Neural-network predictions for real and hypothetical materials (not first-principles results).

Within ML-r²SCAN+rVV10, amorphous Si36P28B20C16 at 2.865 g/cm³ (remark: a learned potential made the glass) is found to have a modulus of elasticity of 195 GPa.
Within ML-r2SCAN, amorphous Ni0.73Ta0.14Al0.06Sb0.07 (remark: a learned potential made the glass; the modulus is about 15% above a fully relaxed glass's) is found to have a modulus of elasticity of 124 GPa.
Within ML-r²SCAN+rVV10, amorphous silicon germanium oxynitride (Ge/(Si+Ge) = 0.07, N/(N+O) = 0.8) (remark: a learned potential made the glass) is found to have a modulus of elasticity of 220 GPa.
amorphous Nb32Hf30Si21Y17 oxide was studied in ML-r²SCAN+rVV10 (remark: a learned potential made the glass), where its modulus of elasticity equals 96 GPa.
Within ML-r²SCAN+rVV10, amorphous aluminum magnesium oxynitride (Mg/(Al+Mg) = 0.25, N/(N+O) = 0.42) (remark: a learned potential made the glass) is found to have a modulus of elasticity of 174 GPa.
amorphous Sn0.71B0.29 was studied in ML-r2SCAN (remark: a learned potential made the glass; the modulus is about 15% above a fully relaxed glass's), where its modulus of elasticity equals 59 GPa.
amorphous Te0.62Zr0.38O2 was studied in ML-r²SCAN+rVV10 (remark: a learned potential made the glass), where its modulus of elasticity equals 58 GPa.
amorphous La45Al32Hf23 oxide was studied in ML-r²SCAN+rVV10 (remark: a learned potential made the glass), where its modulus of elasticity equals 102 GPa.
amorphous K0.84Si0.12Sn0.04O0.74 was studied in ML-r²SCAN+rVV10 (remark: a learned potential made the glass), where its modulus of elasticity equals 28.8 GPa.
amorphous Co0.66Si0.12P0.22 was studied in ML-r2SCAN (remark: a learned potential made the glass; the modulus is about 15% above a fully relaxed glass's), where its modulus of elasticity equals 181 GPa.
amorphous Si0.68Ge0.22Mg0.05Zn0.05O1.9 was studied in ML-r²SCAN+rVV10 (remark: a learned potential made the glass), where its modulus of elasticity equals 62 GPa.
amorphous Al0.54Sr0.27Ti0.19O1.46 was studied in ML-r²SCAN+rVV10 (remark: a learned potential made the glass), where its modulus of elasticity equals 90 GPa.
amorphous Hf0.75Te0.25O2 was studied in ML-r²SCAN+rVV10 (remark: a learned potential made the glass), where its modulus of elasticity equals 108 GPa.
a-HfO2–TiO2–La2O3 (94.4 mol% HfO2, 4.1 mol% TiO2, 1.5 mol% La2O3) was studied in ML-r²SCAN+rVV10 (remark: a learned potential made the glass), where its modulus of elasticity equals 147 GPa.
Within ML-r²SCAN+rVV10, amorphous zirconium lutetium oxynitride (Lu/(Zr+Lu) = 0.11, N/(N+O) = 0.5) (remark: a learned potential made the glass) is found to have a modulus of elasticity of 147 GPa.
Within ML-r²SCAN+rVV10, amorphous Nb34Hf31La24Ti11 oxide (remark: a learned potential made the glass) is found to have a modulus of elasticity of 99 GPa.
amorphous silicon lanthanum boron oxynitride (La/(Si+La+B) = 0.24, B/(Si+La+B) = 0.06, N/(N+O) = 0.53) was studied in ML-r²SCAN+rVV10 (remark: a learned potential made the glass), where its modulus of elasticity equals 117 GPa.
amorphous Hf71Zr19Si10 oxide was studied in ML-r²SCAN+rVV10 (remark: a learned potential made the glass), where its modulus of elasticity equals 140 GPa.
Within ML-r²SCAN+rVV10, amorphous S78Zr22 oxide (remark: a learned potential made the glass) is found to have a modulus of elasticity of 51.5 GPa.
amorphous Co0.75Mo0.05B0.2 was studied in ML-r2SCAN (remark: a learned potential made the glass; the modulus is about 15% above a fully relaxed glass's), where its modulus of elasticity equals 182 GPa.
Within ML-r²SCAN+rVV10, amorphous Nb0.8In0.11Al0.09O2.3 (remark: a learned potential made the glass) is found to have a modulus of elasticity of 72 GPa.
Within ML-r²SCAN+rVV10, amorphous Ge20Te73S7 (remark: a learned potential made the glass) is found to have a modulus of elasticity of 19.3 GPa.
Within ML-r²SCAN+rVV10, amorphous Zr37Hf35Al28 oxide (remark: a learned potential made the glass) is found to have a modulus of elasticity of 146 GPa.
amorphous Hf0.18P0.12Te0.58Se0.12 was studied in ML-r²SCAN+rVV10 (remark: a learned potential made the glass), where its modulus of elasticity equals 25.3 GPa.